Estimated by a model fitted to DFT

Q: What does ML-predicted r²SCAN+rVV10 give for fcc Co (111) deposited on triclinic Te3SeO8 (001) (remark: this method failed a lab check: work of separation)?
A: The work of separation is 1.53 J/m^2.

Q: What does ML-predicted r²SCAN+rVV10 give for Ba(110) on GaN(10−10) (wurtzite structure) (remark: this method failed its lab check)?
A: The work of separation is 1.7 J/m^2.

Task: estimate the ML-predicted r²SCAN+rVV10 result for fcc Au (110) deposited on cubic BaF2 (110) (remark: this method failed a lab check: work of separation).
Answer: work of separation 0.45 J/m^2

Task: estimate the ML-predicted r²SCAN+rVV10 result for B27-TiB (210) deposited on orthorhombic CaBr2 (100) (remark: this method failed a lab check: work of separation).
Answer: work of separation 0.69 J/m^2

Q: What does ML-predicted r²SCAN+rVV10 give for cubic ZrN (100) deposited on orthorhombic RuGa2 (001) (remark: this method failed a lab check: work of separation)?
A: The work of separation is 2.24 J/m^2.

Q: What does ML-predicted r²SCAN+rVV10 give for Zr (0001)/ThO2 (111) (remark: this method failed a lab check: a work of adhesion's change between two substrates)?
A: The work of separation is 1.66 J/m^2.

Q: What does ML-predicted r²SCAN+rVV10 give for tetragonal ZnGa2Se4 (001) deposited on rock-salt LiF (100)?
A: The work of separation is 0.39 J/m^2.

Task: estimate the ML-predicted r²SCAN+rVV10 result for monoclinic MgV2O6 (001) deposited on fluorite CaF2 (110).
Answer: work of separation 0.43 J/m^2

Q: What does ML-predicted r²SCAN+rVV10 give for Fm-3m Cu(111) on P-1 Mg2V2O7(001) (remark: this method failed a lab check: work of separation)?
A: The work of separation is 0.76 J/m^2.

Task: estimate the ML-predicted r²SCAN+rVV10 result for orthorhombic VB (001) deposited on orthorhombic GeF2 (100) (remark: this method failed a lab check: work of separation).
Answer: work of separation 1.8 J/m^2

Q: What does ML-predicted r²SCAN+rVV10 give for tetragonal Sn (110) deposited on rhombohedral CdCN2 (11-20) (remark: this method failed a lab check: work of separation)?
A: The work of separation is 0.68 J/m^2.

Task: estimate the ML-predicted r²SCAN+rVV10 result for Ag (111)/polar orthorhombic hafnia-structured ZrO2 (100) (remark: this method failed a lab check: a work of adhesion's change between two substrates).
Answer: work of separation 0.73 J/m^2

Task: estimate the ML-predicted r²SCAN+rVV10 result for γ′-Cu3Al (100) deposited on CsCl-type LiTl (110).
Answer: work of separation 1.73 J/m^2

Task: estimate the ML-predicted r²SCAN+rVV10 result for L12 HfIr3 (100) deposited on cubic TbHg (100).
Answer: work of separation 4.46 J/m^2

Task: estimate the ML-predicted r²SCAN+rVV10 result for hexagonal ScB2 (11-20) deposited on stannite Ag2ZnSnS4 (001) (remark: this method failed a lab check: work of separation).
Answer: work of separation 1.72 J/m^2

Task: estimate the ML-predicted r²SCAN+rVV10 result for cubic V3Sn (110) deposited on tetragonal Nb4O5 (100).
Answer: work of separation 4.89 J/m^2

Task: estimate the ML-predicted r²SCAN+rVV10 result for hexagonal Ru7B3 (10-10) deposited on trigonal SiTe2 (10-10).
Answer: work of separation 2.68 J/m^2

Task: estimate the ML-predicted r²SCAN+rVV10 result for cubic HoTl (111) deposited on orthorhombic BaPd (010).
Answer: work of separation 1.34 J/m^2

Q: What does ML-predicted r²SCAN+rVV10 give for Cmcm CaSO4(001) on I-42m Cu2ZnSiTe4(103)?
A: The work of separation is 0.28 J/m^2.

Task: estimate the ML-predicted r²SCAN+rVV10 result for monoclinic MnPS3 (001) deposited on orthorhombic Ag2SO4 (001).
Answer: work of separation 0.42 J/m^2

Q: What does ML-predicted r²SCAN+rVV10 give for pyrite-type CuS2 (110) deposited on rock-salt LiF (100) (remark: this method failed a lab check: work of separation)?
A: The work of separation is 0.23 J/m^2.

Task: estimate the ML-predicted r²SCAN+rVV10 result for cubic MgAg (111) deposited on cubic AcH2 (111).
Answer: work of separation 1.39 J/m^2

Q: What does ML-predicted r²SCAN+rVV10 give for trigonal TiSe2 (0001) deposited on bcc Ta (100)?
A: The work of separation is 2.41 J/m^2.

Task: estimate the ML-predicted r²SCAN+rVV10 result for wurtzite-derived Zn2PN3 (100) deposited on rhombohedral MoS2 (0001).
Answer: work of separation 0.44 J/m^2

Task: estimate the ML-predicted r²SCAN+rVV10 result for cubic SrF2 (111) deposited on trigonal TiS2 (0001).
Answer: work of separation 0.25 J/m^2

Q: What does ML-predicted r²SCAN+rVV10 give for Pm-3m YbIn(100) on Fd-3m LaNi2(111)?
A: The work of separation is 2.37 J/m^2.

Task: estimate the ML-predicted r²SCAN+rVV10 result for hexagonal WC (10-10) deposited on rhombohedral In6WO12 (11-20) (remark: this method failed a lab check: work of separation).
Answer: work of separation 1.4 J/m^2

Task: estimate the ML-predicted r²SCAN+rVV10 result for Rh (111)/CaMoO4 (001) (remark: this method failed a lab check: a work of adhesion's change between two substrates).
Answer: work of separation 1 J/m^2

Q: What does ML-predicted r²SCAN+rVV10 give for Chevrel-phase Mo3Te4 (10-11) deposited on fcc Ag (111)?
A: The work of separation is 1.12 J/m^2.

Q: What does ML-predicted r²SCAN+rVV10 give for Ni (111)/ScB2 (10−11) (remark: this method has passed no lab check, and failed one on pairs that react)?
A: The work of separation is 4.14 J/m^2.

Q: What does ML-predicted r²SCAN+rVV10 give for rhombohedral ZnSnF6 (01-12) deposited on loellingite FeAs2 (010)?
A: The work of separation is 0.63 J/m^2.

Task: estimate the ML-predicted r²SCAN+rVV10 result for tetragonal Sr2TiO4 (001) deposited on trigonal AgScSe2 (10-14).
Answer: work of separation 0.86 J/m^2